These calculated values have been blurred a little, so none is exact

| Formula | Space group | System | Functional | Remark | E_b for neutral pair from neutral constituents (positive means attraction) [eV] |
|---|---|---|---|---|---|
| 4H-SiC | - | complex formed by substitutional Sc on the Si site and substitutional F on the C site | approximate HSE06 | - | 4.96 |
| HfO2 | Pca21 | Mg on Hf's site next to Si on Hf's site | approximate HSE06 | the host may rearrange around Mg_Hf–Si_Hf(0); the host may rearrange around Mg_Hf(0) | 1.65 |